Machine-learning estimates, not calculations

Co<sub>2</sub>FeGa(100) [Fm-3m]/Ir<sub>3</sub>Ge<sub>7</sub>(100) [Im-3m] junction; surrogate r2SCAN+rVV10; work of separation W<sub>sep</sub>: 3.12 J/m^2
Cu(110) [Fm-3m]/YSi<sub>2</sub>(10-10) [P6/mmm] junction; surrogate r2SCAN+rVV10; work of separation W<sub>sep</sub>: 2.83 J/m^2
TiSi<sub>2</sub>(001) [Fddd]/SrMg<sub>2</sub>Sb<sub>2</sub>(0001) [P-3m1] junction; surrogate r2SCAN+rVV10 (remark: this method failed a lab check: work of separation); work of separation W<sub>sep</sub>: 1.56 J/m^2
MgAu(110) [Pm-3m]/Bi<sub>2</sub>SiO<sub>5</sub>(100) [Cmc2<sub>1</sub>] junction; surrogate r2SCAN+rVV10 (remark: this method failed a lab check: work of separation); work of separation W<sub>sep</sub>: 1.72 J/m^2
Y<sub>3</sub>Ge<sub>4</sub>(001) [Cmcm]/MoO<sub>2</sub>(100) [P2<sub>1</sub>/c] junction; surrogate r2SCAN+rVV10; work of separation W<sub>sep</sub>: 2 J/m^2
ZnO(10-10) [P6<sub>3</sub>mc]/Nb<sub>2</sub>O<sub>5</sub>(111) [C2/c] junction; surrogate r2SCAN+rVV10; work of separation W<sub>sep</sub>: 1.08 J/m^2
Bi<sub>2</sub>GeO<sub>5</sub>(110) [Cmc2<sub>1</sub>]/SrO<sub>2</sub>(001) [I4/mmm] junction; surrogate r2SCAN+rVV10; work of separation W<sub>sep</sub>: 0.46 J/m^2
In(101) [I4/mmm]/TmIn<sub>3</sub>(100) [Pm-3m] junction; surrogate r2SCAN+rVV10; work of separation W<sub>sep</sub>: 1.5 J/m^2
Pm-3m YAg(100) on Im-3m Na(100); surrogate r2SCAN+rVV10; work of separation W<sub>sep</sub>: 1.14 J/m^2
Pd<sub>5</sub>B<sub>2</sub>(100) [C2/c]/ScS(100) [Fm-3m] junction; surrogate r2SCAN+rVV10; work of separation W<sub>sep</sub>: 2.38 J/m^2
LaMg(110) [Pm-3m]/YbPd(111) [Pm-3m] junction; surrogate r2SCAN+rVV10; work of separation W<sub>sep</sub>: 2.48 J/m^2
Nb<sub>2</sub>Se(001) [C2/m]/Co<sub>2</sub>MnGe(111) [Fm-3m] junction; surrogate r2SCAN+rVV10; work of separation W<sub>sep</sub>: 2.58 J/m^2